crystal, functional, remark, Schottky barrier Φ_n [eV]
Pm-3m NbRh3(110) on P-6m2 GaSe(0001), ML-r2SCAN+rVV10 with HSE06 band edges, this method failed a lab check, 0.64
"Fd-3m LaPt2(110) on Fm-3m RbI(100), fit 3", ML-r2SCAN+rVV10 with HSE06 band edges, this method failed a lab check, 1.19
P-31m Ta2N(11-2-1) on Cm AlGa3N4(010) [wurtzite (11-20)], ML-r2SCAN+rVV10 with HSE06 band edges, this method failed a lab check, 1.19
TaB2(10-11) contact on RbLaS2(10-14), ML-r2SCAN+rVV10 with HSE06 band edges, this method failed a lab check, 0.98
Pt3Te4(0001) contact on monoclinic Al2O3(100), ML-r2SCAN+rVV10 with HSE06 band edges, this method failed a lab check, 3.44
Co2Si(001) contact on BeTe(110), ML-r2SCAN+rVV10 with HSE06 band edges, this method failed a lab check, 1.40
Fm-3m Cu(100) on Cmc21 Gd3GaO6(110), ML-r2SCAN+rVV10 with HSE06 band edges, this method failed a lab check; 4f levels left out, 2.11
AuZn(100) contact on NdB3O6(10-1), ML-r2SCAN+rVV10 with HSE06 band edges, this method failed a lab check; 4f levels left out, 3.02
TiSe(10-10) contact on BaO(100), ML-r2SCAN+rVV10 with HSE06 band edges, this method failed a lab check, 2.18
Fm-3m Ir(100) on Pnma SrY2O4(001), ML-r2SCAN+rVV10 with HSE06 band edges, this method failed a lab check, 2.52
NiGe(001) contact on YSF(10-10), ML-r2SCAN+rVV10 with HSE06 band edges, this method failed a lab check, 0.73
Ti3Al(0001) contact on LaNbO4(010), ML-r2SCAN+rVV10 with HSE06 band edges, this method failed a lab check, 0.74